Estimates for ideal, clean interfaces

crystal; theory; remark; work of separation W_sep [J/m^2]
monoclinic Ta6S(001)/FeB-type ZrGe(010) stack; surrogate r²SCAN+rVV10; -; 4.08
Cmmm Ta5B6(010) on Fm-3m Al(100); surrogate r²SCAN+rVV10; -; 3.64
cubic BaF2(111)/cubic ScN(100) stack; surrogate r²SCAN+rVV10; -; 0.53
C15 NdPt2(110)/zinc-blende ZnTe(110) stack; surrogate r²SCAN+rVV10; this method failed a lab check: work of separation; 1.36